# Properties predicted by machine learning for real and hypothetical materials (not calculations)

Q: What does ML-r²SCAN give for the Ga6InMg2 (114) surface (Immm, #71)?
A: The surface energy is 0.67 J/m2.